Approximate values from a learned model for known or invented materials (not simulated directly):

ML-r2SCAN+rVV10 gives hexagonal Ru7B3 (0001) with a rhombohedral Sr2NBr (10-14) overlayer (remark: this method failed a lab check) a work of interfacial separation of 2.1 J/m².
ML-r2SCAN+rVV10 predicts that orthorhombic Sr2In2O5 (100) with a columbite CaNb2O6 (110) overlayer (remark: this method failed a lab check) has a work of interfacial separation of 1.8 J/m².
ML-r2SCAN+rVV10 predicts that foordite SnNb2O6 (001) with a tetragonal CoPt (100) overlayer (remark: this method failed a lab check) has a work of interfacial separation of 1.6 J/m².
ML-r2SCAN+rVV10 gives orthorhombic CaZrO3 (001) with a cubic HfRu (110) overlayer (remark: this method failed a lab check) a work of interfacial separation of 2.3 J/m².
ML-r2SCAN+rVV10 predicts that fcc Cu (111) with an orthorhombic TiSi (110) overlayer, fit 2 (remark: this method failed a lab check) has a work of interfacial separation of 2.9 J/m².
ML-r2SCAN+rVV10 gives C15 PrMg2 (111) with a cubic BeS (100) overlayer (remark: this method failed a lab check) a work of interfacial separation of 1.8 J/m².
ML-r2SCAN+rVV10 gives cubic C (100) with a cubic PdCu3 (111) overlayer (remark: this method failed a lab check) a work of interfacial separation of 3.6 J/m².
ML-r2SCAN+rVV10 gives rhombohedral Ga2O3 (0001) with an orthorhombic Ca2SnO4 (010) overlayer (remark: this method failed a lab check) a work of interfacial separation of 2.0 J/m².
ML-r2SCAN+rVV10 predicts that P-4m2 InGaP2(112) [zincblende (110)] on Im-3m Ta(110), fit 2 (remark: this method failed a lab check) has a work of interfacial separation of 3.2 J/m².
ML-r2SCAN+rVV10 predicts that rhombohedral AgScO2 (01-12) with a hexagonal CaAgP (10-10) overlayer (remark: this method failed a lab check) has a work of interfacial separation of 1.3 J/m².
ML-r2SCAN+rVV10 gives P42/mnm MgF2(110) on P63/mmc Ti2AlN(0001) (remark: this method failed a lab check) a work of interfacial separation of 1.4 J/m².
ML-r2SCAN+rVV10 predicts that rhombohedral NaErS2 (10-14) with a bcc Ta (110) overlayer (remark: this method failed a lab check) has a work of interfacial separation of 1.4 J/m².
ML-r2SCAN+rVV10 gives MAX-phase Zr2InN (0001) with a bcc W (110) overlayer (remark: this method failed a lab check) a work of interfacial separation of 5.1 J/m².
ML-r2SCAN+rVV10 predicts that hexagonal LiO (10-10) with a hexagonal Pt2Si3 (0001) overlayer, fit 2 (remark: this method failed a lab check) has a work of interfacial separation of 3.0 J/m².
ML-r2SCAN+rVV10 gives cubic Ge (110) with an orthorhombic MoO3 (100) overlayer, fit 2 (remark: this method failed a lab check) a work of interfacial separation of 0.8 J/m².
ML-r2SCAN+rVV10 gives tetragonal BaCu2O2 (001) with a rhombohedral Cs2O (0001) overlayer (remark: this method failed a lab check) a work of interfacial separation of 0.4 J/m².
ML-r2SCAN+rVV10 predicts that fcc Cu (110) with a trigonal SiO2 (10-10) overlayer, fit 2 (remark: this method failed a lab check) has a work of interfacial separation of 2.3 J/m².
ML-r2SCAN+rVV10 predicts that tetragonal CuInSe2 (101) with a fcc Rh (110) overlayer (remark: this method failed a lab check) has a work of interfacial separation of 2.5 J/m².
ML-r2SCAN+rVV10 gives Ia-3 Lu2O3(110) on Fm-3m NdSb(100) (remark: this method failed a lab check) a work of interfacial separation of 0.9 J/m².
ML-r2SCAN+rVV10 predicts that tetragonal CuInS2 (110) with a tetragonal BaTiO3 (210) overlayer (remark: this method failed a lab check) has a work of interfacial separation of 1.2 J/m².
ML-r2SCAN+rVV10 predicts that tetragonal SrCu2O2 (101) with a PbFCl-type NdSF (001) overlayer (remark: this method failed a lab check) has a work of interfacial separation of 0.8 J/m².
ML-r2SCAN+rVV10 predicts that tetragonal Ba2ZrO4 (001) with a ZrSi2-type HfGe2 (001) overlayer (remark: this method failed a lab check) has a work of interfacial separation of 1.1 J/m².
ML-r2SCAN+rVV10 predicts that rock-salt CdO (100) with a tetragonal MoO2 (100) overlayer, fit 2 (remark: this method failed a lab check) has a work of interfacial separation of 0.5 J/m².
ML-r2SCAN+rVV10 predicts that α-Ge3N4 (10-10) with a tetragonal CuGaSe2 (101) overlayer (remark: this method failed a lab check) has a work of interfacial separation of 1.3 J/m².